Estimated by a model fitted to DFT

* cubic YbIn (110) on cubic LaMg3 (111): ML-r2SCAN+rVV10 separation work 1.81 J m⁻²
* cubic HoMg (110) on cubic YbIn (110): ML-r2SCAN+rVV10 separation work 2.14 J m⁻²
* P21/m V2O5(001) on Fm-3m Li2S(111): ML-r2SCAN+rVV10 separation work 0.54 J m⁻²
* Pna21 ZnGeN2(010) on P3121 GeO2(10-10): ML-r2SCAN+rVV10 separation work 2.91 J m⁻²
* monoclinic titanium monoxide (20-1) on cubic LaPb3 (110): ML-r2SCAN+rVV10 separation work 1.34 J m⁻²
* I4/mcm Ni2B(211) on F-43m GaN(111)A: ML-r2SCAN+rVV10 (remark: this method failed a lab check: work of separation) separation work 3.81 J m⁻²
* Fm-3m RbCl(100) on P42/mnm MgTa2O6(100): ML-r2SCAN+rVV10 separation work 0.48 J m⁻²
* cubic scandium antimonide (100) on hexagonal molybdenum mononitride (10-10): ML-r2SCAN+rVV10 separation work 1.88 J m⁻²